Neural-network predictions for possibly hypothetical materials (not first-principles results).

With ML-r2SCAN, we obtain for CaIrGe3 (No. 107) a resistivity at 300 K of 31.4 μΩ cm. Calculations on the junction between In0.375Ga0.625As and GaAs0.625P0.375 (substrate: GaAs0.5Sb0.5(001)) with ML-HSE06+SOC (remark: this method failed a lab check) yield a hole barrier from the first layer into the second of -0.05 eV.